ML estimates for known or invented materials (not simulated directly).

[ML-DFT-PBEsol] BaMg3Cd2 in C2/m: phonon-limited resistivity at 300 K = 37.0 μΩ cm
[ML-PBEsol with spin–orbit coupling] Y3AsGe in Pm-3m: phonon-limited resistivity at 300 K = 62 μΩ cm
[ML-DFT-r2SCAN] SnGe5Mo9Se13 in R3m: phonon-limited resistivity at 300 K = 199 μΩ cm
[ML-DFT-r2SCAN] Fe2LaP2 in P4/nmm: phonon-limited resistivity at 300 K = 87 μΩ cm
[ML-DFT-PBEsol] Sc3Th6Hf2S in P4mm: phonon-limited resistivity at 300 K = 60 μΩ cm
[ML-DFT-r2SCAN] Ag4Cu2Ga2Tb3Ca2 in Cmmm: phonon-limited resistivity at 300 K = 52 μΩ cm
[ML-DFT-r2SCAN] In4La3Cl in I4/mcm: phonon-limited resistivity at 300 K = 76 μΩ cm
[ML-DFT-r2SCAN] Sc6As5S in C2/m: phonon-limited resistivity at 300 K = 16.7 μΩ cm
[ML-DFT-r2SCAN] Fe5C2 in C2/c: phonon-limited resistivity at 300 K = 59 μΩ cm
[ML-DFT-r2SCAN] TiVCrC in P4/nmm: phonon-limited resistivity at 300 K = 32.3 μΩ cm
[ML-DFT-r2SCAN] MgSc4N5 in C2/m: phonon-limited resistivity at 300 K = 37.2 μΩ cm
[ML-DFT-r2SCAN] Pt4Tc27In9Y16Ca4 in I4mm: phonon-limited resistivity at 300 K = 91 μΩ cm